Estimates from a network trained on simulations for real and hypothetical materials (not simulated directly)

With ML-r2SCAN, we obtain for Sr2AuWO6 in C2/m a hole eff. mass of 2.85 m0. With ML-r2SCAN+rVV10, we obtain for Ga–Sn–In–O glass (19.8 at.% Ga, 9.2 at.% Sn, 9.2 at.% In and 61.8 at.% O) (remark: a learned potential made the glass) a Young's modulus of 121 GPa.